Estimates, from a fitted model

Columns: ML-estimated zero-frequency dielectric constant; ML-estimated room-temperature thermal conductivity [W/m·K]
Ba2 Mo1 S6 Sr1 (Fm-3m), 18, 0.82
Ba0.5Ca1.5Ce0.018NbO6.036Yb, 30, 2.52
Fe7 Ge6 O24, 12, 8.4
F3 Li1 Ni1, 6.8, 4.29
AgI0.85Br0.15, 8, 0.181
Si2.7Ge0.3Bi2O9, 11, 1.94
Gd1 K1 Se2, 12, 2.30
Na2 O9 Ru4, 15, 4.52
LiZn0.06PMg0.94O4, 7.2, 3.13
Er3Ti4Nb5O25, 29, 1.89
I10 K4 O1 Ru2, 10, 0.464
O8 Ru3 Si1, 18, 11.3
Gd6 Mn3 O19 Pb1 Pt3, 19, 2.13
R-3c Ba2Sr0.2Ca0.8B6O12, 7.1, 2.78
InCoO3, 16, 8.6
Fe1 Ge3 Nb1 S10, 10, 2.02